Estimated by a model fitted to DFT

MgO (magnesium oxide), Cl-Br pair (Cl_{i}–Br_{O}) by estimated hybrid DFT (HSE06) (remark: shallow levels aren't counted) → transition level above valence band (+2/+1) 2.77 eV